According to ML-DFT-r2SCAN, Ge and Si on each other's sites in Ge2Si [P42/ncm] (charge: 0) has a formation energy of a close antisite pair of -0.01 eV. At the ML-DFT-r2SCAN level, the platinum–tin anti-site defect pair in Pt4SnAlSc2Na [P4/mbm, tetragonal] (charge: 0) shows a formation energy of a close antisite pair of 1.96 eV. According to ML-DFT-r2SCAN, the platinum–silicon anti-site defect pair in Pt3MgSi [Cm, monoclinic] (charge: 0) has a formation energy of a close antisite pair of 2.24 eV. According to ML-DFT-r2SCAN, the germanium–barium anti-site defect pair in BaRaGe [F-43m, cubic] (charge: 0) has a formation energy of a close antisite pair of 3.68 eV. At the ML-DFT-r2SCAN level, the cobalt–silicon anti-site defect pair in Co6Sc12Si [Im-3, cubic] (charge: 0) shows a formation energy of a close antisite pair of 0.86 eV. According to ML-DFT-r2SCAN, Al and Co on each other's sites in HfCo4Al [F-43m] (charge: 0) has a formation energy of a close antisite pair of 0.35 eV. At the ML-DFT-r2SCAN level, the scandium–barium anti-site defect pair in Os2Sc3BaGe [P4/nmm, tetragonal] (charge: 0) shows a formation energy of a close antisite pair of 2.46 eV. According to ML-DFT-r2SCAN, the zinc–yttrium anti-site defect pair in Al2Zn4Y3 [C2/m, monoclinic] (charge: 0) has a formation energy of a close antisite pair of 2.51 eV. At the ML-DFT-r2SCAN level, Zn and In on each other's sites in OZnIn2 [P-3m1] (charge: 0) shows a formation energy of a close antisite pair of 0.54 eV. At the ML-r2SCAN+U level, the zinc–sodium anti-site defect pair in WGaZnNaO6 [P21, monoclinic] (charge: 0) shows a formation energy of a close antisite pair of 1.19 eV. According to ML-r2SCAN+rVV10, Ga and In on each other's sites in InGa7P8 [F-43m] (charge: 0) has a formation energy of a close antisite pair of -0.20 eV. According to ML-DFT-r2SCAN, the gold–indium anti-site defect pair in InAuSc [P-62m, hexagonal] (charge: 0) has a formation energy of a close antisite pair of 0.95 eV.